To the reader: each result here is what a machine-learned model estimates the named functional would give, not a calculation or measurement. Some random noise has been added.

Density functional theory with ML-r2SCAN puts the interface segregation energy for one Be atom in place of a host Si atom at the interface that Si(001) forms with Ca5Ge3 (remark: an idealized interface) at -1.5 eV.
According to ML-r2SCAN, the minimum segregation energy (interface minus semiconductor interior, at the most favourable site) for the Ta interstitial at the interface of Si(001) with an overlayer of PdAs2 (relaxed from COD 9012346) (remark: an idealized interface) equals -2.45 eV.
With exchange and correlation described by ML-r2SCAN, the interface segregation energy (referenced to the dopant inside the semiconductor, negative if the best interface site attracts it) for an interstitial F atom where Pd2Ga meets Si(110) (remark: an idealized interface) is about -1.23 eV.
In the ML-r2SCAN description of In on a host lattice site in the interfacial region of CaPb3/Si(001) (remark: an idealized interface), the segregation energy (dopant energy at the best interface site minus that inside the semiconductor) is -1.9 eV.
Going by ML-r2SCAN, the segregation energy (best interface site versus semiconductor bulk, negative values favour pile-up) for the Ni2Ga3 (relaxed from COD 7221118)/Si(110) interface with the Nb interstitial (remark: an idealized interface) should be -2.2 eV.
The table lists the ML-r2SCAN minimum segregation energy (interface minus semiconductor interior, at the most favourable site) for a substitutional In atom at an interface site in the amorphous Y0.9Hf0.1O1.55/SiGe3(001) stack (remark: an idealized interface; a learned potential made the glass) as -0.1 eV.
Property: energy of segregation (dopant at the optimal interface site minus dopant in the semiconductor); system: the B interstitial at the junction of La2Ni3 (relaxed from COD 1540869) and Si(110) (remark: an idealized interface); ML-r2SCAN value: -3.69 eV.
The ML-r2SCAN prediction for the interface segregation energy (lowest-energy interface site minus semiconductor bulk site) of substitutional Sb on the Si site at the YGe/Si(110) interface (remark: an idealized interface) is about -1.0 eV.
The ML-r2SCAN number for the dopant segregation energy of the Au_i defect at the CoSi2 (fluorite type)/Si(111) interface (remark: an idealized interface) is about -1.0 eV.
Within ML-r2SCAN, the energy of segregation (dopant at the optimal interface site minus dopant in the semiconductor) for the C-on-Si substitution where amorphous Ta0.7Ga0.3O2.2 meets Si(001) (remark: an idealized interface; a learned potential made the glass) comes to -1.5 eV.
The ML-r2SCAN segregation energy (energy change on moving the dopant from inside the semiconductor to its most stable interface site) for Fe at an interstitial site in the interfacial region of V3Pd (relaxed from COD 1523039)/Si(110) (remark: an idealized interface) is -2.1 eV.
Within the ML-r2SCAN approximation, the minimum segregation energy (interface minus semiconductor interior, at the most favourable site) for Be occupying one Ge site at the buried interface of TiCu2Al-covered Ge(111) (remark: an idealized interface) takes the value -1.37 eV.
The ML-r2SCAN number for the best-site segregation energy of the Mo3Si/Si(110) heterointerface hosting the B interstitial (remark: an idealized interface) is -3.80 eV.
For the Sc/SiGe(110) heterointerface hosting the Al interstitial (remark: an idealized interface), ML-r2SCAN gives the interfacial dopant segregation energy as -3.3 eV.
